Surrogate-model predictions for possibly hypothetical materials (not first-principles results):

ML-DFT-r2SCAN run on Tb7YAl32Zn4Cr24Si4 (space group P4/mmm) finished: phonon-limited resistivity at 300 K = 81 μΩ cm
ML-DFT-r2SCAN run on monoclinic NdO5Ru2 (space group P2/c) finished: phonon-limited resistivity at 300 K = 110 μΩ cm
ML-DFT-PBEsol run on cubic GeRa2 (space group Fm-3m) finished: phonon-limited resistivity at 300 K = 112 μΩ cm
ML-DFT-r2SCAN run on tetragonal Gd24Ge8NbV7 (space group I4/m) finished: phonon-limited resistivity at 300 K = 195 μΩ cm
ML-DFT-r2SCAN run on Al4Ga2Co14Mo (space group Pmma) finished: phonon-limited resistivity at 300 K = 37.4 μΩ cm
ML-DFT-r2SCAN run on monoclinic AsCaPd2Sn (space group P2_1/m) finished: phonon-limited resistivity at 300 K = 32.1 μΩ cm
ML-DFT-r2SCAN run on orthorhombic InMg (space group Pnma) finished: phonon-limited resistivity at 300 K = 11.0 μΩ cm
ML-DFT-r2SCAN run on orthorhombic Ca4Cu3Ga (space group Pmm2) finished: phonon-limited resistivity at 300 K = 25.1 μΩ cm
ML-DFT-PBEsol run on cubic CuRbSb (space group F-43m) finished: phonon-limited resistivity at 300 K = 29.5 μΩ cm
ML-PBEsol+SOC run on monoclinic ordered Ca6LaSi0.5Ge3.5 (space group C2/m) finished: phonon-limited resistivity at 300 K = 208 μΩ cm
ML-DFT-r2SCAN run on tetragonal ordered Mg0.25Zn0.75AlIr (space group I4/mmm) finished: phonon-limited resistivity at 300 K = 14.4 μΩ cm
ML-DFT-r2SCAN run on trigonal C3S2Ta4 (space group P3m1) finished: phonon-limited resistivity at 300 K = 63 μΩ cm